Values estimated by a neural network for real and hypothetical materials (not simulated directly)

[ML-RPBE] Ag2MgSiS4 (space group Pmn2_1), (001) facet: adsorption energy of H by RPBE = 1.67 eV